Q: What does ML-r2SCAN give for hexagonal OsRh$_{3}$ (P6$_{3}$/mmc)?
A: The energy of formation is 0.0 eV per atom.

Q: What does ML-r2SCAN give for amorphous Al$_{2}$O$_{3}$ with a La$_{3}$Mg metal gate (remark: a learned potential made the glass)?
A: The unrelaxed work of separation is 2.9 J/m².

Task: estimate the ML-r2SCAN+rVV10 result for amorphous Ir51Fe49 oxynitride with 11% N (remark: a learned potential made the glass).
Answer: density 7.9 g/cm³

Task: estimate the ML-r2SCAN+rVV10 result for tetragonal VLi$_{3}$Se$_{4}$ (I$\bar{4}$2m) (for T = 300 K).
Answer: isotopically pure lattice thermal conductivity 2.7 W/(m K)